# Estimates from a network trained on simulations for real and hypothetical materials (not first-principles results)

| crystal | symmetry | theory | elastic modulus (E) [GPa] |
|---|---|---|---|
| La2GeSe | I41/amd | ML-DFT (r2SCAN) | 94 |